Surrogate-model predictions

Q: What does estimated HSE06 hybrid DFT give for a B_Hf-Li_i pair in monoclinic HfO2 (remark: shallow levels aren't counted)?
A: The transition level above valence band (-1/-2) is 5.12 eV.